Estimated by a model fitted to DFT

compound	symmetry	system	functional	migration barrier [eV]
Pt	-	V_Pt-mediated Sn_Pt diffusion	estimated r2SCAN	1.31
MgO	-	scandium hopping between interstitial positions, +3 charge state	estimated r2SCAN	2.37
TeZn	-	indium hopping between interstitial positions, +1 charge state	ML-estimated r2SCAN	1.02
orthorhombic F3Y	No. 62	calcium hopping between interstitial positions, +2 charge state	ML-HSE06	1.49
SeZn	-	molybdenum hopping between interstitial positions, +2 charge state	ML-predicted r2SCAN	0.96
GaP	-	V_P-mediated Te_P diffusion, neutral	estimated r2SCAN	3.1
AlN	P63mc	Ni migration by the vacancy mechanism, wurtzite, on Al's site, paired with a vacancy of Al, charge -2	ML-r2SCAN	2.58
anatase O2Ti	No. 141	V_O-mediated F_O diffusion, +1 charge state	ML-estimated r2SCAN	2.22
zircon-type HfO4Si	No. 141	iodine hopping between interstitial positions, -1 charge state	estimated HSE06	0.28
garnet Al5O12Y3	No. 230	V_O-mediated Te_O diffusion, +2 charge state	ML-estimated r2SCAN	2.78
zinc-blende SZn	No. 216	palladium hopping between interstitial positions, neutral	estimated r2SCAN	0.58
bixbyite O3Sc2	No. 206	nitrogen hopping between interstitial positions, +1 charge state	ML-estimated r2SCAN	1.51
tetragonal O2Zr	No. 137	titanium hopping between interstitial positions, +1 charge state	ML-estimated r2SCAN	2.13
ordered crystalline GaInO4Zn	No. 10	vanadium hopping between interstitial positions, +3 charge state	ML-r2SCAN	1.16
GaN	P63mc	Ni migration by the interstitial mechanism, wurtzite, charge +3	ML-predicted r2SCAN	1.48
rhombohedral AlLaO3	No. 167	sulfur hopping between interstitial positions, -2 charge state	ML-predicted r2SCAN	1.29
rutile GeO2	No. 136	palladium hopping between interstitial positions, +3 charge state	ML-r2SCAN	1.14
zinc-blende BN	No. 216	V_N-mediated Cl_N diffusion, +3 charge state	ML-HSE06	7.08
HfO2	Pca21	N migration by the interstitial mechanism, polar orthorhombic, charge -3	estimated r2SCAN	1.28
AlAs	-	gold hopping between interstitial positions, -1 charge state	ML-estimated r2SCAN	0.8
θ-Al2O3	No. 12	scandium hopping between interstitial positions, +1 charge state	ML-predicted r2SCAN	0.97
OZn	-	V_O-mediated Te_O diffusion, neutral	estimated HSE06	2.92
fluorite-type CoSi2	No. 225	V_Si-mediated Hf_Si diffusion	ML-r2SCAN	2.24
CdTe	-	bromine hopping between interstitial positions, -1 charge state	ML-estimated HSE06	0.83